A fitted model's guesses for real and hypothetical materials (not first-principles results):

Q: What does ML-DFT (r2SCAN) give for monoclinic Sc8Ga2Ge in C2/m?
A: The elastic shear modulus is 35 GPa.

Q: What does ML-r2SCAN+rVV10 give for orthorhombic MgGeAsP in I212121?
A: The elastic shear modulus is 31 GPa.

Task: estimate the ML-DFT-PBEsol result for LaSc3Si6 in I4/mcm.
Answer: elastic shear modulus 57 GPa

Q: What does ML-DFT (r2SCAN) give for TeLaPd2 in Pbcm?
A: The elastic shear modulus is 24 GPa.